1. BaAl4Cu3P2Pt10 (space group #164): ML-r2SCAN binding energy per atom relative to free atoms (SOC included) 5.1 eV per atom
2. GaPt2Li (space group #123): ML-r2SCAN Poisson's ratio σ 0.32